Surrogate-model predictions

formula & space group & system & theory & migration barrier [eV] \\
\hline
rock-salt TiC & - & vanadium–vacancy pair moving on the C sublattice & surrogate r2SCAN & 4.5 \\
tetragonal ZrO2 & - & S–vacancy pair moving on the O sublattice, neutral & ML-predicted HSE06 & 2.47 \\
zinc-blende BAs & - & interstitial vanadium diffusion, neutral & estimated r2SCAN & 1.71 \\
rutile GeO2 & - & Br_i migration, -1 charge state & ML-predicted r2SCAN & 0.45 \\
GaAs & - & W–vacancy pair moving on the Ga sublattice, neutral & ML-predicted r2SCAN & 2.27 \\
polar orthorhombic HfO2 & - & S_i migration, neutral & ML-r2SCAN & 1 \\
C & Fd-3m & Si migration by the vacancy mechanism, diamond-cubic, on C's site, paired with a vacancy of C, charge 0 & ML-HSE06 & 8.35 \\
YF3 & Pnma & Sn migration by the interstitial mechanism, orthorhombic, charge +4 & ML-predicted HSE06 & 1.98 \\
ZnSe & - & Ga_i migration, +3 charge state & ML-predicted r2SCAN & 1.22 \\
garnet Y3Al5O12 & - & Te–vacancy pair moving on the O sublattice, neutral & ML-HSE06 & 3.99 \\
Si3N4 & P63/m & C migration by the interstitial mechanism, β-phase, charge -2 & ML-HSE06 & 1.23 \\
4H-SiC & - & Ru–vacancy pair moving on the Si sublattice, +2 charge state & ML-r2SCAN & 5.61 \\
zinc-blende BN & - & Cl–vacancy pair moving on the N sublattice, +3 charge state & surrogate r2SCAN & 6.79 \\
CdTe & - & N_i migration, -1 charge state & ML-predicted r2SCAN & 0.95 \\
fluorite-type CaF2 & - & Sc–vacancy pair moving on the Ca sublattice, -1 charge state & estimated HSE06 & 2.43 \\
MgO & - & S_i migration, -2 charge state & ML-predicted HSE06 & 1.76 \\